Values estimated by a neural network for real and hypothetical materials (not first-principles results).

With ML-r²SCAN, we obtain for TbV2Ge2(0 0 1) surface (I4/mmm) a WF of 2.62 eV. With ML-r²SCAN, we obtain for CaCu2Zn9(1 1 2) surface (I41/amd) a WF of 3.93 eV. Calculations on sigma-phase Nb2Pt(1 1 0) surface with ML-r²SCAN yield a WF of 4.09 eV. Calculations on Mg2LaRu2(0 0 1) surface (I4/mmm) with ML-r²SCAN yield a WF of 2.94 eV. With ML-r²SCAN, we obtain for V2MoRe(1 1 1) surface (Fm-3m) a WF of 3.94 eV. Calculations on LaZr2Rh3(0 0 1) surface (P4/mmm) with ML-r²SCAN yield a WF of 2.05 eV. With ML-r²SCAN, we obtain for YGa6Ge2(1 1 2) surface (P4/mmm) a WF of 4.15 eV. With ML-r²SCAN, we obtain for the (010) surface of Sr2Pt3AgGe4 (Pm) a WF of 3.80 eV. Calculations on the (111) surface of LaZr2CuPd (P4/mmm) with ML-r²SCAN yield a WF of 3.31 eV. With ML-r²SCAN, we obtain for ReFeSi(0 1 2) surface (Ama2) a WF of 4.71 eV. With ML-r²SCAN, we obtain for the (110) surface of SrGe (Cmcm) a WF of 1.86 eV. With ML-r2SCAN+rVV10, we obtain for Y2Pt3AgZn2(1 1 2) surface (P4/mmm) a WF of 3.79 eV.